Estimates for ideal, clean interfaces

Cmcm Hf3AlN(001) on Fd-3m Si(111) was studied in surrogate r2SCAN+rVV10 (remark: this method failed a lab check: work of separation), where its work of separation W_sep equals 2.98 J/m^2.
P6/mmm YCu5(10-10) on P63/mmc BN(0001) was studied in surrogate r2SCAN+rVV10 (remark: this method failed a lab check: work of separation), where its work of separation W_sep equals 0.43 J/m^2.
Within surrogate r2SCAN+rVV10, polar orthorhombic ZrO2(100) covered by tetragonal NiSi3P4(100) is found to have a work of separation W_sep of 1.02 J/m^2.
Within surrogate r2SCAN+rVV10, I4/mcm CuAl2(101) on P63/mmc PtSn(10-10) is found to have a work of separation W_sep of 1.99 J/m^2.
tetragonal FeNi(101) covered by tetragonal MoSi2(101) was studied in surrogate r2SCAN+rVV10, where its work of separation W_sep equals 4.15 J/m^2.
orthorhombic RuAs2(010) covered by orthorhombic MoO3(100) was studied in surrogate r2SCAN+rVV10, where its work of separation W_sep equals 0.86 J/m^2.
tetragonal CuInSe2(110) covered by CuAu-type NbIr(110) was studied in surrogate r2SCAN+rVV10 (remark: this method failed a lab check: work of separation), where its work of separation W_sep equals 2.4 J/m^2.
rhombohedral PdCoO2(01-12) covered by monoclinic Ir4Si5(001) was studied in surrogate r2SCAN+rVV10, where its work of separation W_sep equals 2.88 J/m^2.
tetragonal Sn(100) covered by hexagonal La(0001) was studied in surrogate r2SCAN+rVV10, where its work of separation W_sep equals 2.19 J/m^2.
trigonal Ho2O2Se(0001) covered by Fe2P-type Pd2Si(0001) was studied in surrogate r2SCAN+rVV10 (remark: this method failed a lab check: work of separation), where its work of separation W_sep equals 1.5 J/m^2.
I4/mmm Ba2ZrO4(001) on Fm-3m BaF2(110) was studied in surrogate r2SCAN+rVV10, where its work of separation W_sep equals 0.92 J/m^2.
orthorhombic MgB7(011) covered by monoclinic Bi2O3(010) was studied in surrogate r2SCAN+rVV10, where its work of separation W_sep equals 1.82 J/m^2.
Within surrogate r2SCAN+rVV10, orthorhombic RuAs2(010) covered by trigonal MgBe2N2(10-11) is found to have a work of separation W_sep of 0.7 J/m^2.
Pnma PtGe(101) on P63/mmc C(0001) was studied in surrogate r2SCAN+rVV10, where its work of separation W_sep equals 0.38 J/m^2.
Within surrogate r2SCAN+rVV10, rhombohedral Ti5Al2C3(0001) covered by L21 Co2MnSn(111) is found to have a work of separation W_sep of 4.94 J/m^2.
Within surrogate r2SCAN+rVV10, cubic antiperovskite K3AuO(110) covered by cubic PtSn2(110) (remark: this method failed a lab check: work of separation) is found to have a work of separation W_sep of 0.66 J/m^2.